Estimated by a model fitted to DFT

formula & space group & case & theory & result \\
\hline
zinc-blende GaAs & - & carbon in place of one gallium atom paired with interstitial hydrogen & ML-estimated HSE06 & energy lowering upon pairing, C_Ga(+1) + H_i(-1) → C_Ga–H_i(0) 2.06 eV \\
2H-MoS2 & P63/mmc & Sc_Mo substitution paired with an O_i interstitial & ML-estimated HSE06 & reaction energy gain for Sc_Mo(-2) + O_i(0) → Sc_Mo–O_i(-2) 0.19 eV \\
HfZrO4 & Pc & S-on-O substitution in the first coordination shell of one F atom in place of a host O atom, an ordered alloy & ML-estimated HSE06 & binding energy of the pair in charge state +5 -0.37 eV \\
zircon-type HfSiO4 & - & Se_O-Sn_Hf complex & ML-predicted HSE06 & binding energy evaluated at the conduction band's bottom 0.16 eV \\
zinc-blende InP & - & complex of As at a P site and Cd on the In site & ML-estimated HSE06 & energy lowering upon pairing, As_P(0) + Cd_In(-1) → As_P–Cd_In(-1) 0.01 eV \\
monoclinic ZrO2 & - & B substituting for Zr next to N on the O site & ML-predicted HSE06 & binding energy (positive if they attract) (B_Zr(-1) + N_O(+3) → B_Zr–N_O(+2)) 3.54 eV \\
MgO & Fm-3m & complex of the Se_O substitutional defect and a single P atom replacing O at nearest-neighbour separation & ML-HSE06 & pair binding energy (P_O(+3) + Se_O(0) → P_O–Se_O(+3)) 1.66 eV \\
bixbyite Sc2O3 & - & Be_Sc-Co_i pair & surrogate HSE06 & neutral-state association energy 4.85 eV \\
α-quartz SiO2 & - & F_O-C_i pair & ML-estimated HSE06 & binding energy with the Fermi level at mid-gap 1.94 eV \\
wurtzite GaN & - & single Sn atom replacing Ga and an extra Mn atom between lattice sites on neighbouring sites & ML-HSE06 & reaction energy gain for Sn_Ga(+1) + Mn_i(0) + e⁻ → Sn_Ga–Mn_i(0) 0.1 eV \\
c-Si & - & Ag on Si's site next to As on Si's site & ML-predicted HSE06 & binding energy of the neutral pair 1.42 eV \\
alpha-Al2O3 & R-3c & nearest-neighbor pair of lithium on the aluminum site and substitutional carbon on the aluminum sublattice & estimated HSE06 & binding energy with the Fermi level at the valence band's top 0.42 eV \\
anatase TiO2 & - & Ti vacancy with Zn substituting for Ti as its nearest neighbour & estimated HSE06 & binding energy (positive if they attract) (Zn_Ti(+1) + v_Ti(0) → Zn_Ti–v_Ti(+1)) 1.02 eV \\
zinc-blende SiGe & F-43m & Sc in place of one Ge atom next to a V_Ge vacancy, an ordered alloy & ML-HSE06 & binding energy in the neutral charge state 0.86 eV \\
ZnTe & F-43m & Mn at an interstitial site next to an extra Mn atom between lattice sites & surrogate HSE06 & binding energy (positive if they attract) (between neutral defects) 0.67 eV \\
diamond-cubic Ge & Fd-3m & nearest-neighbor pair of an extra, interstitial nitrogen atom and carbon in place of one germanium atom & ML-predicted HSE06 & binding energy (positive if they attract) (C_Ge(0) + N_i(+1) → C_Ge–N_i(+1)) 0.94 eV \\